Estimated by a model fitted to DFT

film of cubic Li2Te (110) on tetragonal SnO2 (100) by ML-predicted r2SCAN+rVV10 → work of separation (WoS) 1.24 J m⁻²
film of orthorhombic Cr3C (010) on cubic LaRu2 (111) by ML-predicted r2SCAN+rVV10 → work of separation (WoS) 3.77 J m⁻²
film of hexagonal Ti2AlC (0001) on orthorhombic PtSi (100) by ML-predicted r2SCAN+rVV10 → work of separation (WoS) 4.45 J m⁻²
Li (110)/ZrSiO4 (100) by ML-predicted r2SCAN+rVV10 (remark: this method failed a lab check: a work of adhesion's change between two substrates) → interfacial cleavage energy 1.25 J m⁻²
film of hexagonal Zn (0001) on cubic PtAl (111) by ML-predicted r2SCAN+rVV10 → work of separation (WoS) 2.79 J m⁻²
Pnma MoO3(100) on P-3m1 SnS2(0001) by ML-predicted r2SCAN+rVV10 → work of separation (WoS) 0.15 J m⁻²
film of cubic V3Ge (100) on cubic Ta (100) by ML-predicted r2SCAN+rVV10 → work of separation (WoS) 4.9 J m⁻²
film of orthorhombic Pd3Te2 (010) on tetragonal Cu2ZnSnSe4 (100) by ML-predicted r2SCAN+rVV10 (remark: this method failed a lab check: work of separation) → work of separation (WoS) 1.04 J m⁻²
film of cubic ErSb (100) on cubic AuZn (110) by ML-predicted r2SCAN+rVV10 → work of separation (WoS) 1.44 J m⁻²
film of cubic TbZn (110) on hexagonal Ti3Al (0001) by ML-predicted r2SCAN+rVV10 → work of separation (WoS) 2.96 J m⁻²
film of cubic PrCd (110) on cubic HfC (100) by ML-predicted r2SCAN+rVV10 → work of separation (WoS) 2.03 J m⁻²
film of cubic Pd (100) on orthorhombic ZrSi2 (010) by ML-predicted r2SCAN+rVV10 → work of separation (WoS) 4.95 J m⁻²
film of orthorhombic ZrSi2 (010) on cubic AgBr (100) by ML-predicted r2SCAN+rVV10 (remark: this method failed a lab check: work of separation) → work of separation (WoS) 1.61 J m⁻²
film of hexagonal MoP (10-10) on tetragonal TaO2 (110) by ML-predicted r2SCAN+rVV10 → work of separation (WoS) 1.38 J m⁻²
film of cubic CuAu3 (100) on orthorhombic SrZrO3 (010) by ML-predicted r2SCAN+rVV10 (remark: this method failed a lab check: work of separation) → work of separation (WoS) 1.42 J m⁻²
film of orthorhombic FeAl3Si2 (100) on tetragonal La2BiO2 (103) by ML-predicted r2SCAN+rVV10 → work of separation (WoS) 1.34 J m⁻²
film of tetragonal NbAs (001) on rhombohedral RbYS2 (0001) by ML-predicted r2SCAN+rVV10 (remark: this method failed a lab check: work of separation) → work of separation (WoS) 0.25 J m⁻²
film of hexagonal HfB2 (11-20) on monoclinic HfO2 (10-1) by ML-predicted r2SCAN+rVV10 (remark: this method failed a lab check: work of separation) → work of separation (WoS) 2.94 J m⁻²
Fm-3m Th(111) on Pm-3m Fe4N(110) by ML-predicted r2SCAN+rVV10 → work of separation (WoS) 3.47 J m⁻²
Pnma Ru2Si(100) on P63/mmc Ru(0001) by ML-predicted r2SCAN+rVV10 → work of separation (WoS) 4.74 J m⁻²
film of cubic PtSn2 (111) on cubic Pt (110) by ML-predicted r2SCAN+rVV10 → work of separation (WoS) 3.32 J m⁻²
Zn(0001) on ZnTiO3(0001) (ilmenite structure) by ML-predicted r2SCAN+rVV10 (remark: this method failed a lab check: a work of adhesion's change between two substrates) → interfacial cleavage energy 0.97 J m⁻²
Au (111)/OsO2 (101) by ML-predicted r2SCAN+rVV10 (remark: this method has passed no lab check, and failed one on pairs that react) → interfacial cleavage energy 1.4 J m⁻²
film of cubic ScNiSb (110) on cubic HfPdSn (110) by ML-predicted r2SCAN+rVV10 → work of separation (WoS) 3.76 J m⁻²